{"compound": "SnCrBa2O6", "space_group": "I4/mmm", "method": "ML-r²SCAN+U and PBEsol+U", "electronic dielectric constant": 6.84}
{"compound": "I4/m Nb5Se4(110) on C2/c BVO4(11-1)", "method": "ML-r²SCAN+rVV10 with HSE06 band edges", "remark": "this method failed a lab check", "Schottky barrier to the conduction band [eV]": 0.64}
{"compound": "LaNa5Ge2", "space_group": "P21/m", "system": "(1 0 -1)-oriented surface", "method": "ML-r²SCAN", "surface energy per unit area [J m-2]": 0.39}
{"compound": "Ti0.7Y0.3O1.85–monolayer MoSe2 interface", "method": "ML-r²SCAN with hybrid band edges", "remark": "a learned potential made the glass; this method failed a lab check", "electron tunneling barrier [eV]": 0.82}